Estimates, from a fitted model

For each compound: ML-estimated elastic constant C11 [GPa]; ML-estimated hardness [GPa]; ML-estimated volume per atom [Å³ per atom]
intermetallic Cu0.95Au0.05 is 177 2.8 12.03
Ge1 Pt3 is 284 3.3 14.82
SbPt2 is 223 3.2 17.68
holmium zirconium oxide Ho2Zr2O7 is 316 13 13.05
lanthanum ruthenium lead germanide La21Ru8Pb7Ge12 is 99 3.7 26.4
potassium aluminum selenide KAlSe2 is 41.9 1.0 28.3
Ta0.4Br0.6 is 37.1 1.9 26.2
Ta3Ir (space group P4/mmm) is 473 9 16.83
K1 Li1 O4 Se1 is 50 1.7 15.48
Ag1 Br6 I1 In1 K3 is 25.5 0.63 33.4
intermetallic Ni0.9Au0.1 is 266 2.3 11.53
cerium samarium oxide Ce0.78Sm0.22O1.925 is 361 9 13.53
magnesium arsenide MgAs is 95 3.0 21.7
rubidium ruthenium bromide Rb2RuBr5 is 20.7 0.9 32.4
Au1 P1 Se4 is 21.9 1.1 28.3
Rb3Cd3Rh2F15 is 90 2.3 15.68
intermetallic Nb3Ga0.8Sn0.2 is 266 7.9 17.48
silver hexafluoroarsenate (AgAsF6) is 30.8 1.2 14.02
lithium strontium fluoride LiSrF3 is 132 1.5 11.68
Ti(WO4)2 is 151 5.2 16.56
zinc cadmium oxide Zn0.88Cd0.12O is 192 4.6 12.47
MnSi0.2C0.8O3 is 218 3.0 10.47
intermetallic CeGa3 is 137 3.1 20.9
magnesium iron oxide Mg0.74Fe0.26O is 283 8 9.62